Se65Sb19As16 glass was studied in an ML model of a learned potential, where its density equals 4.8 g/cm³.

Within an ML model of a learned potential, amorphous La39Si34Al27 oxynitride with 8% N is found to have a density of 4.3 g/cm³.

Within an ML model of a learned potential, Te53As29Sb12Se6 glass is found to have a density of 5.5 g/cm³.

Within an ML model of a learned potential, Se64As36 glass is found to have a density of 4.2 g/cm³.

Within an ML model of a learned potential, Se65Sb28Ge7 glass is found to have a density of 4.9 g/cm³.

Se51Ga36Sb13 glass was studied in an ML model of a learned potential, where its density equals 4.9 g/cm³.

Within an ML model of a learned potential, amorphous Mg46La25Ta22S7 oxide is found to have a density of 5.6 g/cm³.

Within an ML model of a learned potential, Si0.52Al0.48O1.22N0.36 glass is found to have a density of 2.7 g/cm³.

Within an ML model of a learned potential, As10Se90 glass is found to have a density of 4.1 g/cm³.

Within an ML model of a learned potential, MgO–Sc2O3–SiO2 glass (64.6 mol% MgO, 26.6 mol% Sc2O3, 8.9 mol% SiO2) is found to have a density of 3.4 g/cm³.

amorphous As35Se65 was studied in an ML model of a learned potential, where its density equals 4.2 g/cm³.

amorphous Ga36Te64 was studied in an ML model of a learned potential, where its density equals 5.1 g/cm³.

ZnO–Sc2O3–SiO2–TiO2 glass (65.5 mol% ZnO, 19 mol% Sc2O3, 11.9 mol% SiO2, 3.6 mol% TiO2) was studied in an ML model of a learned potential, where its density equals 4.0 g/cm³.

Within an ML model of a learned potential, Si0.55La0.31Ta0.14O0.98N0.62 glass is found to have a density of 5.0 g/cm³.

Si0.82Ti0.13Y0.05O1.16N0.54 glass was studied in an ML model of a learned potential, where its density equals 2.8 g/cm³.

Si0.94Mg0.06O1.05N0.59 glass was studied in an ML model of a learned potential, where its density equals 2.6 g/cm³.

Within an ML model of a learned potential, Te45Se30Ge15As10 glass is found to have a density of 4.9 g/cm³.

Within an ML model of a learned potential, Si0.91La0.09O1.42N0.36 glass is found to have a density of 2.8 g/cm³.

Si0.37Sr0.37Y0.26O1.35N0.1 glass was studied in an ML model of a learned potential, where its density equals 4.0 g/cm³.

Within an ML model of a learned potential, amorphous As33Se67 is found to have a density of 4.2 g/cm³.

Y2O3–SiO2–Al2O3–Ta2O5 glass (27.9 mol% Y2O3, 45 mol% SiO2, 19.4 mol% Al2O3, 7.8 mol% Ta2O5) was studied in an ML model of a learned potential, where its density equals 4.2 g/cm³.

Ti0.55Si0.45O1.02N0.65 glass was studied in an ML model of a learned potential, where its density equals 3.6 g/cm³.

amorphous Sr51As35La14 oxide was studied in an ML model of a learned potential, where its density equals 4.5 g/cm³.

Si0.47Mg0.47La0.06O1.33N0.12 glass was studied in an ML model of a learned potential, where its density equals 3.0 g/cm³.